These calculated values have been blurred a little, so none is exact

1. zinc telluride (ZnTe), V(Te)–V(Te) center: approximate HSE06 hybrid DFT (remark: v_Te–v_Te can rearrange into a lower defect) charge-state transition level (+4/+2) referenced to the VBM 0.66 eV
2. α-quartz SiO2 (space group P3221), N on O's site next to S on O's site: approximate HSE06 hybrid DFT charge-state transition level (+1/0) referenced to the VBM 3.23 eV
3. gallium nitride (GaN), In(Ga)–Mn(Ga) center: approximate HSE06 hybrid DFT charge-state transition level (+1/0) referenced to the VBM 0.43 eV
4. aluminum nitride (AlN), Ga(Al)–V(N) center: approximate HSE06 hybrid DFT charge-state transition level (+1/0) referenced to the VBM 3.72 eV
5. beta-gallium oxide (space group C2/m), C(O)–Mg(Ga) center: approximate HSE06 hybrid DFT charge-state transition level (-1/-2) referenced to the VBM 3.93 eV
6. 4H-silicon carbide, Mg(Si)–N(C) center: approximate HSE06 hybrid DFT acceptor ionization energy (0/-1) 0.75 eV
7. monoclinic HfO2 (space group P21/c), Lu on Hf's site next to Mg on Hf's site: approximate HSE06 hybrid DFT (remark: the host may rearrange around Lu_Hf–Mg_Hf(+1); the host may rearrange around Lu_Hf–Mg_Hf(0)) charge-state transition level (+1/0) referenced to the VBM -0.02 eV
8. cubic Y2O3 (space group Ia-3), F on O's site next to Hf on Y's site: approximate HSE06 hybrid DFT charge-state transition level (-1/-2) referenced to the VBM 6.14 eV